Learned estimates of DFT results for real and hypothetical materials (not simulated directly)

| Crystal | Space group | Method | Formation energy [eV/atom] |
|---|---|---|---|
| Rb2HfMoO6 | P21/c | ML-DFT-r2SCAN | -2.6 |